Estimates, from a fitted model

# ML-estimated formation enthalpy [eV/atom]; ML-estimated volume per atom V₀ [Å³/atom]; ML-estimated melting point [K]; ML-estimated thermal conductivity [W/(m K)]
GdSeCl (P4/nmm, no. 129) | -2.32 24.5 1500 1.41
Pt5Si (C2/m, no. 12) | -0.32 14.79 1569 17.8
RuRb2S2I2O4 | -1.32 24.2 788 1.30
CeKAsF9 | -3.20 15.44 738 1.22
Ga0.6Si0.4O1.968 | -2.56 12.08 1652 7.7
FeSmS3 | -1.48 19.40 1478 1.54
Lu2Sb3S2F17 | -2.80 16.10 689 0.77
Y3Tb2P5 | -1.79 22.7 2559 4.02
CuHf | -0.19 16.91 1423 29.3
Sm6N5.36Pt0.04 | -1.71 16.31 2703 5.4
Yb2FeO4 | -3.05 13.06 2118 4.49
La2ZrF10 | -4.27 14.50 1215 2.04
IF3 | -1.33 17.30 355 1.14
MgPt | -0.80 15.41 1973 175
TiNi4Dy (F-43m, no. 216) | -0.46 14.02 1531 14.7
LiSb | -0.44 22.5 800 6.8
LaSr3 | 0.02 50.3 1008 6.8
FeO3 | -0.80 14.00 441 5.6
osmium tetrabromide (OsBr4) (Cmmm, no. 65) | -0.31 29.1 508 1.50
MgEu | -0.15 33.9 978 19.0
Rh8Cr | -0.06 13.67 2022 85
SrNa6S4 | -1.47 23.7 1402 2.91
In2Gd | -0.58 25.7 1497 12.9
EuCd4 | -0.28 25.5 897 24.3
TcGa2Cl10 | -1.18 26.8 441 1.11
Zr2Ho2Y4S13 | -2.20 20.9 1826 1.11
Dy3BrO4 | -3.68 16.96 2363 3.72
K3Ag17P2Se15 | -0.34 23.7 963 0.235
Hg4Pt7 | -0.06 16.80 1375 25.2
BiSi2V | -0.18 17.95 1276 12.4
Hf0.91Y0.09O1.909 (Fm-3m, no. 225) | -3.87 11.48 2594 3.13
scandium dioxide (ScO2) | -3.31 10.66 2196 11.3